Approximate values from a learned model for known or invented materials (not simulated directly).

[ML-r2SCAN with HSE06's shift] amorphous B–Si–Sr–O (34 at.% B, 4 at.% Si, 1.6 at.% Sr and 60.5 at.% O) (remark: a learned potential made the glass; this method failed a lab check): estimated Tauc band gap = 7.8 eV
[ML-r2SCAN] Ba2PtGa3 (#25): shear modulus = 19 GPa
[ML-r2SCAN] Cu2ZnSiSe2S2 (C2), (001) surface, from the bulk band edges: ionisation energy = 5.0 eV
[ML-r2SCAN] W4Nb4Li4Si23 (C2): shear modulus = 133 GPa
[ML-r2SCAN] MnGaSi (P4/nmm): Drude plasma energy ħΩ_p = 3.0 eV
[ML-r2SCAN+rVV10, quasi-harmonic to first order] Sb4P3Se (#6): mean linear thermal expansion coefficient at 300 K from r2SCAN = 15 ×10⁻⁶ K⁻¹
[ML-r2SCAN] Hf4Mg2Ti3In9 (P4/mmm): Drude plasma energy ħΩ_p = 3.4 eV
[ML-r2SCAN+rVV10] Pnnm CuSe2(101) on Fd-3m C(110) (remark: this method failed a lab check): work of separation = 1.8 J/m²
[ML-HSE06+D3] GaSnS3 (P-3m1): estimated bandgap = 0.8 eV
[ML-r2SCAN+rVV10] Fm-3m Li2O(111) with a P63/mmc Li3As(10-10) overlayer, fit 2 (remark: this method failed a lab check): work of separation = 0.6 J/m²
[ML-PBEsol] ScTi9N9 (#2): compression modulus = 261 GPa
[ML-r2SCAN+rVV10] (Sn2)PbF5 (P-1): electron effective mass m* = 0.7 m0
[ML-r2SCAN] Hf4Ta3 (P6/mmm), (0001) surface: surface energy per unit area = 2.2 J/m²
[ML-r2SCAN] Li5InSe4 (#11), neutral indium vacancy, In-rich: defect formation energy = 3.6 eV
[ML-r2SCAN] Hf/AlN(000-1) Schottky junction: interfacial energy = 0.3 J/m²
[ML-PBEsol] Hf2Ni12P7 (#174): shear modulus = 79 GPa